Provenance: each value below was estimated by a machine-learned model emulating the named method, and none was calculated or measured. Some random noise has been added.

With ML-estimated DFT (r2SCAN), the relaxed work of separation (cost per unit area of detaching the film, with the impurity on the more favourable face) for the NiAl (110)/K-terminated cubic perovskite-type KMgF3 (001) interface with an amount of Ti equivalent to 0.44 ML (remark: not checked against measurements) is about 0.7 J/m2.
The short answer is that the ML-estimated DFT (r2SCAN) segregation energy per atom (most stable interface position minus a position inside the semiconductor) for the Ni interstitial at the junction of FeB4 (relaxed from COD 1512396) and Si (110) (remark: an idealized interface) is about -1.2 eV.
Checked the ML-estimated DFT (r2SCAN) segregation energy (dopant energy at the best interface site minus that inside the semiconductor) for interstitial Nb at the Si (001) face beneath a layer of amorphous Al2O3 (remark: an idealized interface; a learned potential made the glass) and got -0.5 eV.
Going by ML-estimated r2SCAN+rVV10, the impurity-modified work of separation for the Tl (0001)/molybdenum disilicide-type MoSi2 (101) junction incorporating an amount of Al equivalent to 1/4 ML (remark: this method has passed no lab check, and failed one on pairs that react) should be 1.2 J/m2.
For a single Sn atom replacing Si sitting between the RuO2 (rutile type) film and the Si (001) surface (remark: an idealized interface), the bulk-to-interface transfer energy (dopant energy at the best interface site minus that in the semiconductor) at the ML-estimated DFT (r2SCAN) level of theory is -0.7 eV.
Here the pair binding energy for neutral defects (> 0 is attractive) for a defect pair of an Ag substitutional on In and a Be substitutional on In in CuAu-I ordered InGaAs2 (P-4m2, no. 115, ordered mixed crystal) is given by ML-estimated hybrid DFT (HSE06) as 0.1 eV.
The entry for a vacancy decorated with three Te on adjacent substitutional sites in diamond-cubic Ge (Fd-3m) with the Ti interstitial attached (remark: all defects neutral) records the ML-estimated hybrid DFT (HSE06) stepwise interstitial binding energy as 1.37 eV.
System: the Sc–Ni complex (Sc_Si–Ni_i) in Si-I; functional: ML-estimated hybrid DFT (HSE06); binding energy of the complex (neutral pair from neutral constituents, positive = bound): 1.7 eV.
For F substituting for S immediately neighbouring the Li_W substitutional defect in monolayer WS2 (remark: all defects neutral), the defect-defect binding energy expected from ML-estimated hybrid DFT (HSE06) is 2.9 eV.
For a system consisting of a substitutional In atom where Pt3Si meets SiGe (001) (remark: an idealized interface), the ML-estimated DFT (r2SCAN) segregation energy (dopant energy at the best interface site minus that inside the semiconductor) is about -1.21 eV.
Q: What is the ML-estimated hybrid DFT (HSE06) capture energy (drop in energy on adding one neutral interstitial to the neutral cluster) for an interstitial Cl atom added to the dopant-decorated vacancy AlV in Si-I? A: about 3.7 eV.
In the ML-estimated DFT (r2SCAN) description of a layer of Co (0001) on a substrate of TaN (110) (rock salt type) with a sheet density of 3.7e14 O atoms per cm² sandwiched between them (remark: not checked against measurements), the relaxed adhesion energy (work per area to split the interface, minimized over which surface keeps the impurity) is about 2.2 J/m2.
The ML-estimated DFT (r2SCAN) value of the work of separation after relaxation for In (101) in contact with ZrO2 (001) (baddeleyite type) across an interface containing 14.2 atoms of Cl per square nanometre (remark: not checked against measurements) is 0.08 J/m2.
Note on a cluster of three Ga substituted next to a vacancy in Si after capturing Zr at an interstitial site: capture energy (drop in energy on adding one neutral interstitial to the neutral cluster) with ML-estimated hybrid DFT (HSE06) is about 1.6 eV.
ML-estimated r2SCAN+rVV10 puts the interfacial work of separation for Au (111)/rutile-type SnO2 (101) with Cl at an areal density of 8.3 nm^-2 between film and substrate (remark: this method failed a lab check: a work of adhesion's change between two substrates) at 0.4 J/m2.
Result for the (Pt_In–V_As) defect complex in CuAu-I ordered InGaAs2 (P-4m2, ordered arrangement of the alloy atoms), ML-estimated hybrid DFT (HSE06) level, complex binding energy (neutral defects, energy released on pairing): 1.0 eV.
In the ML-estimated hybrid DFT (HSE06) description of a single GaN3V defect in diamond cubic Si (Fd-3m), the total neutral-cluster binding energy is about 8.4 eV.
The binding energy (positive if they attract) (between neutral defects) for a Nb_i-B_i pair in monoclinic hafnium oxide (P2_1/c, #14), according to ML-estimated hybrid DFT (HSE06), is -0.2 eV.
